# Predictions of a model fitted to DFT for possibly hypothetical materials (not calculations)

1. trigonal MgMn2Sb2 [P-3m1]: ML-hybrid DFT (HSE06) electronic permittivity 12
2. cubic V3Sb(100)/orthorhombic AlGaN2(010) [wurtzite (10-10)]: ML-r2SCAN+rVV10 (remark: this method failed a lab check) work of separation 3.0 J/m²
3. TlCaCl3 [Pnma], (100) surface: ML-DFT (r2SCAN) ionization potential 7.0 eV
4. NiGa/6H-SiC(0001): ML-r2SCAN with HSE06 band edges (remark: this method failed a lab check) electron barrier 1.1 eV